Pr2Si2O7 (P21/c, #14) was studied in ML-HSE06, where its ε∞ equals 3.13.
Within ML-r2SCAN, Ga2Si2HgSeS (R-3m, #166) is found to have an ion-clamped dielectric constant (r²SCAN) of 8.8.
Within ML-HSE06, Sc2Ti3Al6N12 (Pnma, #62) is found to have an ε∞ of 6.20.
Within ML-r²SCAN and r²SCAN+rVV10, Bi2OSe2 (P-1, #2) is found to have an ε∞ of 10.9.